Estimates from a network trained on simulations for real and hypothetical materials (not simulated directly).

ML-r2SCAN+rVV10 run on amorphous Ta72La22Mg6 oxide (remark: a learned potential made the glass) finished: formation energy = -3.2 eV/atom
ML-r2SCAN+rVV10 run on CuZn(110) on TaN-ended Ta2N(−12−11) (ε-Fe2N structure) (remark: this method failed a lab check) finished: work of separation = 3.1 J/m²
ML-r2SCAN+rVV10 run on two-layer WS2 (bulk space group 160) (remark: this method failed a lab check) finished: work of separation = 0.34 J/m²
ML-HSE06+SOC run on Al0.625Ga0.375As0.0625Sb0.9375/In0.625Al0.375As0.75Sb0.25 on In0.125Al0.875Sb(001) (remark: this method failed a lab check) finished: hole barrier from the first layer into the second = 0.2 eV